ML-HSE06 + spin-orbit coupling predicts that In0.3125Al0.6875As0.0625P0.9375/In0.3125Ga0.6875P on In0.125Ga0.875P(110) (remark: this method failed a lab check) has a conduction band offset ΔE_c (positive if lower in In0.3125Al0.6875As0.0625P0.9375) of 0.37 eV. ML-HSE06 + spin-orbit coupling predicts that the Si0.25Ge0.75–In0.6875Ga0.3125As heterointerface, pseudomorphic on Si0.5Ge0.5(110) (remark: this method failed a lab check) has a conduction band offset ΔE_c (positive if lower in Si0.25Ge0.75) of -0.42 eV. ML-HSE06 + spin-orbit coupling predicts that the In0.5625Al0.25Ga0.1875As–Si0.03125Ge0.96875 heterointerface, pseudomorphic on Si0.5Ge0.5(001) (remark: this method failed a lab check) has a conduction band offset ΔE_c (positive if lower in In0.5625Al0.25Ga0.1875As) of 0.21 eV. ML-HSE06 + spin-orbit coupling gives the Hg0.25Mg0.75S0.5625Te0.4375–GaSb heterointerface, pseudomorphic on GaSb(001) (remark: this method failed a lab check) a conduction band offset ΔE_c (positive if lower in Hg0.25Mg0.75S0.5625Te0.4375) of 0.12 eV. ML-HSE06 + spin-orbit coupling gives InP/Zn0.3125Cd0.5625Mg0.125S on Ge(110) (remark: this method failed a lab check) a conduction band offset ΔE_c (positive if lower in InP) of -0.06 eV. ML-HSE06 + spin-orbit coupling gives GaAs0.125P0.875/AlAs0.5Sb0.5 on GaAs(110) (remark: this method failed a lab check) a conduction band offset ΔE_c (positive if lower in GaAs0.125P0.875) of -0.28 eV. ML-HSE06 + spin-orbit coupling gives the Si0.5625Ge0.3125Sn0.125–Si0.78125Sn0.21875 heterointerface, pseudomorphic on Ge0.875Sn0.125(001) (remark: this method failed a lab check) a conduction band offset ΔE_c (positive if lower in Si0.5625Ge0.3125Sn0.125) of -0.11 eV. ML-HSE06 + spin-orbit coupling predicts that the Si0.28125Ge0.6875Sn0.03125–Si heterointerface, pseudomorphic on GaAs0.25P0.75(110) (remark: this method failed a lab check) has a conduction band offset ΔE_c (positive if lower in Si0.28125Ge0.6875Sn0.03125) of -0.12 eV.